Machine-learning estimates for real and hypothetical materials.

compound & space group & case & theory & remark & result \\
\hline
YMgGa₂ & P4/mmm & - & ML-r2SCAN & - & shear elastic modulus 50 GPa \\
CsRbLiTlV₂Se₆ & Pmm2 & (110) surface & ML-r²SCAN+rVV10 & - & γ_surf 0.2 J/m^2 \\
ThAl₂ & C2/m & (023) surface & ML-PBEsol & - & WF 3.8 eV \\
stannite-type CuZn₂GaS₄ & - & - & ML-r2SCAN & - & total (electronic + ionic) dielectric constant 9 \\
SnC glass (atomic ratio Sn:C = 4:96, ρ = 2.987 g/cm³) & - & - & ML-r²SCAN+rVV10 & a learned potential made the glass & formation energy E_f 0.6 eV per atom \\
ZrCu₃ & I4/mmm & (112) surface & an ML model of the study of adsorption in HSE06+D4 (starting from r²SCAN's structures) & - & HSE06+D4 adsorption energy of hydrogen -0.9 eV \\
Mg₂As₄AuSn & P4/mmm & - & ML-r2SCAN & - & ħω_p 5.4 eV \\
amorphous Mg60Si40 oxynitride with 10% N & - & - & ML-HSE06 & a learned potential made the glass & predicted electronic gap counting tail states 4.5 eV \\